Rb4GeO4 (space group C2/m); ML-HSE06; predicted band gap: 4.07 eV
tetragonal GeO2 (110) deposited on hexagonal MoS2 (0001), lattice match 2; ML-r2SCAN+rVV10 with HSE06 band edges; valence band discontinuity ΔE_v (positive if higher in the film): -3.54 eV
Ca2BiVO6 (space group Cmc2_1), Pb-for-Bi substitution; ML-HSE06 (remark: further charges may be stable); (0/1-) defect level above the top of the valence band: 1.25 eV
CaLaSb2O3N3 (space group Pm); ML-HSE06; formation enthalpy: -1.29 eV per atom
Ti0.9Ba0.1O1.63N0.18/GaN interface; ML-r2SCAN with hybrid band edges (remark: a learned potential made the glass; this method failed a lab check); conduction band discontinuity ΔE_c (positive if higher in the insulator): 0.66 eV
junction between In0.6875Al0.125Ga0.1875As0.1875P0.8125 and In0.625Al0.375P on GaAs(001); ML-HSE06 with spin–orbit coupling (remark: this method failed a lab check); conduction band discontinuity ΔE_c (positive if higher in the second layer): 0.29 eV
SrMg3Be10N10 (space group P-3m1); ML-LDA; bulk modulus: 191 GPa
TlTaO3 (space group R-3); ML-r2SCAN+rVV10; directionally averaged lattice thermal conductivity κ_l at 300 K for a monoisotopic composition (Peierls–Boltzmann equation, r2SCAN): 2.65 W/(m·K)
amorphous Nb0.57Ti0.36Si0.07Ox; ML-r2SCAN with HSE06's shift (remark: a learned potential made the glass; this method failed a lab check); predicted Tauc band gap: 4.13 eV
AlGa3N4 (010) [wurtzite (11-20)] deposited on CaMg2Sb2 (0001); ML-r2SCAN+rVV10 with HSE06 band edges; valence band discontinuity ΔE_v (positive if higher in the film): -2.02 eV
Y2C3Sb (space group P-1), neutral C vacancy defect, C-rich; ML-r²SCAN; E_f: 1.35 eV
amorphous In0.74Ge0.14Zr0.12Ox; ML-r2SCAN+rVV10 (remark: a learned potential made the glass); gravimetric density: 6.37 g/cm³